Rough figures, taken from calculations and perturbed at random

| formula | space group | system | theory | remark | result |
|---|---|---|---|---|---|
| cubic SeZn | - | $\mathrm{Cl_{Se}}$–$\mathrm{v_{Zn}}$ center | approximate HSE06 | - | association energy (neutral pair from neutral constituents, isolated defects minus complex) 3.03 eV |
| cubic In$_{2}$O$_{3}$ | - | $\mathrm{N_{O}}$–$\mathrm{Zn_{In}}$ center | approximate HSE06 | - | association energy ($\mathrm{N_{O}}^{+4}$ + $\mathrm{Zn_{In}}^{0}$ -> ($\mathrm{N_{O}}$–$\mathrm{Zn_{In}}$)$^{+4}$, isolated defects minus complex) 3.15 eV |
| wurtzite GaN | No. 186 | $\mathrm{Mn_{Ga}}$–$\mathrm{O_{N}}$ center | approximate HSE06 | - | association energy ($\mathrm{Mn_{Ga}}^{-1}$ + $\mathrm{O_{N}}^{+1}$ -> ($\mathrm{Mn_{Ga}}$–$\mathrm{O_{N}}$)$^{0}$, isolated defects minus complex) 1.3 eV |
| C | No. 227 | $\mathrm{O_{C}}$–$\mathrm{S_{C}}$ center | approximate HSE06 | O_C–S_C(0) has rearranged away from the named sites | association energy ($\mathrm{O_{C}}^{0}$ + $\mathrm{S_{C}}^{0}$ -> ($\mathrm{O_{C}}$–$\mathrm{S_{C}}$)$^{0}$, isolated defects minus complex) 5.59 eV |